Learned estimates of DFT results for materials that may not exist:

| Crystal | Space group | Functional | Estimated E_g [eV] |
|---|---|---|---|
| MgTa₆In₈S₂₀ | F4̄3m, No. 216 | ML-HSE06 | 0.51 |
| Sr3Sn2O7 | I4/mmm | ML-HSE06 | 3.89 |
| Ce3MnAlO7 | P63 | ML-HSE06 | 3.00 |
| Na₂HgGe₂S₆ | Cc, No. 9 | ML-HSE06 | 3.04 |
| HfWS₄Cl₂ | C2, No. 5 | ML-HSE06 | 1.91 |
| LiHf2Zn2GeSe2 | I4/mmm | ML-HSE06 | 0.00 |
| C₄H₄N₈ | P2₁/c, No. 14 | ML-HSE06 | 3.75 |
| Zn9Cd2MoO18 | Pa-3 | ML-HSE06 | 2.31 |
| MgSc₂S₄ | Cm, No. 8 | ML-HSE06 | 2.26 |
| Na₉Cu₃P₄O₁₆ | P1, No. 1 | ML-HSE06 | 3.57 |
| Li₂BaCdP₂ | P3m1, No. 156 | ML-G0W0 with spin-orbit coupling | 1.55 |
| Hf₄CN | I4₁md, No. 109 | ML-HSE06 | 0.00 |
| La₃ZnInS₇ | P6₃, No. 173 | ML-HSE06 | 3.19 |
| YScSn₄CN₆ | P6₃mc, No. 186 | ML-HSE06 | 2.07 |
| RbHgI₂ | I4/mmm, No. 139 | ML-HSE06 | 0.12 |
| Rb₂Be₂O₃ | P2₁/m, No. 11 | ML-HSE06 | 4.84 |
| LiV₂WS₆ | P6₃22, No. 182 | ML-HSE06 | 0.87 |
| PdGaGeIrTe₂ | P2₁/c, No. 14 | ML-HSE06 | 0.41 |
| LiCu3Ge2O6 | C2/m | ML-HSE06 | 2.51 |
| Ca₂O(O₂) | P2₁/c, No. 14 | ML-G0W0 with spin-orbit coupling | 6.34 |
| InAl4As5 | P21 | ML-HSE06 | 2.24 |
| C12H16OSe2 | P-1 | ML-GW (G₀W₀@HSE06) | 4.72 |
| KLiNbOF₅ | Cc, No. 9 | an ML model of an optimally tuned hybrid with spin-orbit coupling | 9.41 |
| La4IrSn2 | C2/m | ML-HSE06 | 0.00 |
| MgClBr | P3̄m1, No. 164 | ML-HSE06+D3 | 6.14 |
| PbSn₄(AsO₄)₆ | R3̄, No. 148 | ML-HSE06 | 4.35 |
| C₁₁H₄F₃TcS | P1̄, No. 2 | ML-HSE06 | 2.72 |
| NiGeIrO₆ | P3̄1c, No. 163 | ML-HSE06 | 1.18 |
| Tl₂SeOF₄ | Cmcm, No. 63 | ML-HSE06 | 4.66 |
| CsRb3Ag2Sb2 | Pm | ML-DD-RSH-CAM with spin-orbit coupling | 2.00 |
| Sr(NH3)2Br2 | C2/m | ML-HSE06 | 5.58 |
| Mg₄GeN₄ | P2₁/c, No. 14 | ML-HSE06 | 2.81 |